Machine-learning estimates, not calculations

Formula & Symmetry & System & Theory & Migration barrier [eV] \\
\hline
SiC & F-43m & Si-vacancy-assisted migration of Si-site In, 3C, q = -1 & ML-predicted r²SCAN & 4.85 \\